Neural-network predictions for materials that may not exist:

compound	space group	case	method	result
hexagonal Hg15Te5S12O18	P-6m2	-	ML-DFT-r2SCAN	Θ_D from the first moment of the phonon DOS 467 K
Cd2B2O5	P-1	at 300 K	ML-DFT-r2SCAN	phonon frequency at which cumulative κ_lat reaches 90% of the total 154 cm-1